Rough figures, taken from calculations and perturbed at random

approximate hybrid DFT (HSE06) gives the O(C)–S(C) center in 4H-silicon carbide a binding energy (positive if they attract) (between neutral defects) of 1.06 eV. approximate hybrid DFT (HSE06) predicts that Mg on Al's site next to Y on Al's site in α-Al2O3 (R-3c) has a binding energy (positive if they attract) (between neutral defects) of 0.8 eV. approximate hybrid DFT (HSE06) gives the C(O)–C(O) center in monoclinic hafnium oxide (P2_1/c) (remark: a level of C_O–C_O may be missing) a binding energy (positive if they attract) (C_O(-1) + C_O(-1) → C_O–C_O(-2)) of 2.87 eV.